Estimates for ideal, clean interfaces

ML-predicted r2SCAN+rVV10 gives a tetragonal Co2B(211)/orthorhombic Ag2BaSnSe4(001) stack (remark: this method failed a lab check: work of separation) a work of separation of 1.6 J/m².